Machine-learning estimates (not calculations)

When Lu2(CO3)3 (I2_13) is calculated with ML-HSE06, the electronic permittivity is 2.54.
We ran an ML model of a dielectric-dependent hybrid with spin–orbit coupling on the PbTi0.5Sn0.5O3/Na0.5K0.5NbO3 heterojunction, coherently strained to (001)-oriented NdGaO3 (remark: this method failed a lab check) and found that its electron barrier from the first layer into the second is -0.93 eV.